Surrogate-model predictions

compound	functional	remark	result
MnPt(001)/tetragonal YSi<sub>2</sub>(001)	surrogate r2SCAN+rVV10	-	ideal work of separation (W<sub>sep</sub>) 4.24 J/m^2
Ra(110)/ZrMo<sub>2</sub>(100)	surrogate r2SCAN+rVV10	-	ideal work of separation (W<sub>sep</sub>) 1.75 J/m^2
Ir(100)/rhombohedral GeTe(11-20)	surrogate r2SCAN+rVV10	this method failed a lab check: work of separation	ideal work of separation (W<sub>sep</sub>) 3.14 J/m^2
Re(0001) on a K-terminated KMgF<sub>3</sub>(001) substrate	surrogate r2SCAN+rVV10	this method failed a lab check: a work of adhesion's change between two substrates	separation work 0.29 J/m^2